Machine-learning estimates, not calculations

cuprite Cu₂O, I–Cl complex (IO–ClO) / estimated DFT-HSE06 / binding energy (positive if they attract) (between neutral defects): 0.66 eV
ZnTe, C at the Te position neighboring K at the Zn position / estimated DFT-HSE06 (remark: shallow levels aren't counted) / transition level above valence band (0/-1): 0.17 eV
monoclinic HfO₂, W–Si complex (WHf–SiO) / ML-predicted DFT-HSE06 (remark: shallow levels aren't counted) / transition level below conduction band (+6/+4): 3.62 eV
SiC (space group F-43m), W migration by the interstitial mechanism, 3C, charge 0 / surrogate DFT-r2SCAN / migration barrier: 2.03 eV
C (space group Fd3̄m), Se interstitial migration, diamond-cubic, 2+ charge state / ML-predicted DFT-HSE06 / migration barrier: 4.15 eV
2H-WS2 (space group P63/mmc), Si on W's site next to Sn on W's site / ML-predicted DFT-HSE06 (remark: shallow levels aren't counted) / transition level above valence band (-1/-2): 0.55 eV
AlN (space group P63mc), Ag migration by the interstitial mechanism, wurtzite, charge +2 / surrogate DFT-HSE06 / migration barrier: 1.05 eV
TiO₂ (space group P4₂/mnm), Ru interstitial migration, rutile, 3+ charge state / surrogate DFT-r2SCAN / migration barrier: 1.8 eV
ZrO2 (space group P21/c), As migration by the interstitial mechanism, monoclinic, charge +1 / estimated DFT-r2SCAN / migration barrier: 2.76 eV
tetragonal rutile SnO₂, Zr–Si complex (ZrSn–SiO) / ML-estimated DFT-HSE06 (remark: shallow levels aren't counted) / transition level below conduction band (+1/0): 0.42 eV
bixbyite In2O3 (space group Ia-3), interstitial Cl next to interstitial F / ML-estimated DFT-HSE06 / binding energy (positive if they attract) (Fermi level at the host's own trapped hole's level): 0.17 eV
Si-I, H–H complex (Hᵢ–H_Si) / ML-estimated DFT-HSE06 (remark: shallow levels aren't counted) / transition level above valence band (0/-1): 0.87 eV